Machine-learning estimates for real and hypothetical materials (not calculations):

(332)-oriented Nb4RuGe3 surface (I4/mcm)
functional: ML-RPBE
OH adsorption energy (RPBE): -1.35 eV

amorphous Hf74Ga19Co7 oxide
functional: ML-r2SCAN with HSE06's shift
remark: a learned potential made the glass; this method failed a lab check
estimated Tauc bandgap E_g: 4.74 eV

(101)-oriented LaBi7S12 surface (P21/m)
functional: ML-r2SCAN+rVV10
VBM depth below vacuum: 5.57 eV

Tm2Cd6HgPd4 (P-4m2), (111) surface
functional: ML-r2SCAN
surface energy: 1.03 J/m^2